# Output of a DFT surrogate for materials that may not exist

When monoclinic bismuth gallium telluride (Bi3GaTe6) [P21/c, no. 14] is calculated with ML-DFT-r2SCAN, the valence-band hole effective mass is 0.71 m0.